- Pt(111) on Al2SiO5(101) (andalusite structure): ML-r2SCAN+rVV10 (remark: this method failed a lab check) ideal work of separation 0.83 J/m^2
- C49-type HfSi2(111)–CuAu(101) interface: ML-r2SCAN+rVV10 (remark: this method failed a lab check) ideal work of separation 2.41 J/m^2
- rutile-type MgF2(100)–CuZn(110) interface: ML-r2SCAN+rVV10 (remark: this method failed a lab check) ideal work of separation 0.27 J/m^2
- orthorhombic perovskite-type CaTiO3(001)–Pb(111) interface: ML-r2SCAN+rVV10 (remark: this method failed a lab check) ideal work of separation 0.48 J/m^2